Approximate values from a learned model for real and hypothetical materials (not first-principles results)

We ran ML-r²SCAN on CaFe2Si3 in Cmcm (remark: without LO-TO splitting) and found that its top optical phonon is 474 cm-1.
When tetragonal Ag₂BaPd₂ in P4/mmm is calculated with ML-r²SCAN (remark: without LO-TO splitting), the top optical phonon is 179 cm-1.
When rhombohedral Ba₂MoO₆Zn in R3 is calculated with ML-r²SCAN (remark: without LO-TO splitting), the top optical phonon is 792 cm-1.
When triclinic KHC₄O₄F₂ in P1 is calculated with ML-r²SCAN (remark: without LO-TO splitting), the top optical phonon is 2512 cm-1.
We ran ML-r2SCAN+rVV10 on tetragonal HfMg₁₆P₃₂Sn₁₅ in I4̄ (remark: without LO-TO splitting) and found that its top optical phonon is 386 cm-1.
We ran ML-r²SCAN on Ag2NiF8 in C2/m (remark: without LO-TO splitting) and found that its top optical phonon is 583 cm-1.
When YPbMoO6 in P42nm is calculated with ML-PBEsol+U (remark: without LO-TO splitting), the top optical phonon is 747 cm-1.
We ran ML-r2SCANh on monoclinic Ca₂Cu₂HfS₅ in C2/m (remark: without LO-TO splitting) and found that its top optical phonon is 344 cm-1.
When monoclinic Ca₄Cu₄Sc₄Se₃Te₉ in P2₁/c is calculated with ML-r²SCAN (remark: without LO-TO splitting), the top optical phonon is 258 cm-1.
We ran ML-r2SCAN+rVV10 on Cu2MgCaTe4 in I-42m (remark: without LO-TO splitting) and found that its top optical phonon is 261 cm-1.
We ran ML-r2SCAN+rVV10 on monoclinic HfSe₃Tl₂ in P2₁/m (remark: without LO-TO splitting) and found that its top optical phonon is 204 cm-1.
When BiS2As in P21/m is calculated with ML-r2SCAN+rVV10 (remark: without LO-TO splitting), the top optical phonon is 356 cm-1.
We ran ML-r²SCAN on monoclinic Cd₈GeH₈Na₈O₃₂Si₇ in Pc (remark: without LO-TO splitting) and found that its top optical phonon is 3200 cm-1.
We ran ML-r2SCAN+rVV10 on rhombohedral CrS₃Si in R3̄ (remark: without LO-TO splitting) and found that its top optical phonon is 603 cm-1.
We ran ML-r²SCAN on monoclinic Cu₂In₅K₂LaO₁₀ in C2/m (remark: without LO-TO splitting) and found that its top optical phonon is 644 cm-1.
We ran ML-PBEsol+U on tetragonal Ba₂CaCr₂O₆ in I4/mmm (remark: without LO-TO splitting) and found that its top optical phonon is 601 cm-1.
We ran ML-r²SCAN on BaMn2N2 in P21/m (remark: without LO-TO splitting) and found that its top optical phonon is 578 cm-1.
When Sr3P3N7 in P2/c is calculated with ML-r²SCAN (remark: without LO-TO splitting), the top optical phonon is 1148 cm-1.
When orthorhombic AsO₈Rh₂Sb in Pmn2₁ is calculated with ML-r2SCAN+U (remark: without LO-TO splitting), the top optical phonon is 774 cm-1.
We ran ML-r²SCAN on rhombohedral Na₂O₁₂PbSc₂Sn₃ in R3 (remark: without LO-TO splitting) and found that its top optical phonon is 684 cm-1.
When orthorhombic MnNiO₇SiSr₂ in Imma is calculated with ML-r2SCAN+U (remark: without LO-TO splitting), the top optical phonon is 922 cm-1.
When Hg3W2O9 in P21/m is calculated with ML-HSE (remark: without LO-TO splitting), the top optical phonon is 1003 cm-1.
We ran ML-r2SCANh on orthorhombic Ca₃P₄Si in Pnma (remark: without LO-TO splitting) and found that its top optical phonon is 523 cm-1.
When triclinic Au₂CaO₁₆S₄ in P1̄ is calculated with ML-r²SCAN (remark: without LO-TO splitting), the top optical phonon is 1328 cm-1.